{"compound": "titanium disilicide–AlGaN2(000-1) interface", "method": "ML-DFT-r2SCAN", "interfacial energy per unit area (γ_int) [J/m2]": 0.75}
{"compound": "PtBi2 on Si(110), with segregated Ge", "method": "ML-DFT-r2SCAN", "interfacial energy per unit area (γ_int) [J/m2]": 0.55}
{"compound": "Zr2Ni–indium phosphide (110) interface", "method": "ML-DFT-r2SCAN", "interfacial energy per unit area (γ_int) [J/m2]": -1.13}
{"compound": "Pt3Pb–c-BN(001) interface", "method": "ML-DFT-r2SCAN", "interfacial energy per unit area (γ_int) [J/m2]": 4.24}